Values estimated by a neural network for possibly hypothetical materials (not simulated directly):

When Sr2Hf4AlN4 (space group P-62m) is calculated with ML-r2SCAN+rVV10, the shear modulus is 89 GPa.
When LaMg13RuPt6 (space group P4/mmm) is calculated with ML-r²SCAN, the shear modulus is 38.8 GPa.